Within ML-r²SCAN, without spin-orbit coupling, over all directions, thallium triborate (TlB3O5) (space group No. 15) is found to have an average electron effective mass of 1.19 m₀.
P10H13BrO4Se (space group No. 2) was studied in ML-r²SCAN+rVV10, where its average electron effective mass equals 3.1 m₀.
Cs3K3Ba2Sr2H14 (space group No. 6) was studied in ML-HSE, where its estimated band gap equals 3.48 eV.
Sr16In7SbH49F (space group No. 2) was studied in ML-HSE, where its estimated band gap equals 2.91 eV.
Within ML-r²SCAN, SrMgZnSi2 (space group No. 119) is found to have an enthalpy of formation of -0.36 eV/atom.
Within ML-r²SCAN+rVV10, KNa2HoBr6 (space group No. 146) is found to have an enthalpy of formation of -1.96 eV/atom.
A potassium substitutional on barium in BaBi4O7 (space group No. 62) was studied in ML-DD-RSH-CAM (remark: further charges may be stable), where its trap level Et − Ev (-1/0) equals 0.95 eV.
Within ML-r²SCAN+rVV10, dilithium naphthalenedicarboxylate (C12H6Li2O4) (space group No. 13) is found to have an average electron effective mass of 3.7 m₀.
amorphous Sc2Ti2O7 on SiGe was studied in ML-r²SCAN with hybrid band edges (remark: a learned potential made the glass; this method failed a lab check), where its electron tunneling barrier equals 0.95 eV.
F on S's site in C6H4CsNS3 (space group P21/c) was studied in ML-r²SCAN+rVV10 with HSE06 band edges (remark: further charges may be stable), where its trap level Et − Ev (0/+1) equals 1.13 eV.
Mg2Cu6Sb7H6 (space group No. 147) was studied in ML-r²SCAN, where its estimated band gap equals 0.00 eV.
Ag2InGaSe4 (space group No. 82) was studied in ML-HSE, where its estimated band gap equals 1.19 eV.
Within ML-r²SCAN+rVV10, tantalum hemicarbide (01−12) (anti-CdI2 structure) with a rhenium(0001) overlayer (remark: this method failed a lab check) is found to have an ideal work of separation of 4.31 J m⁻².
Cr2Pd9Cu (space group No. 123) was studied in ML-r²SCAN, where its electrical resistivity at 300 K equals 37.6 μΩ-cm.
Within ML-r²SCAN, Ag3AsS2O2 (space group No. 218) is found to have an estimated band gap of 0.57 eV.
caesium hexafluorotitanate (Cs2TiF6) (space group No. 164) was studied in ML-r²SCAN, where its modulus of rigidity (G) equals 11.8 GPa.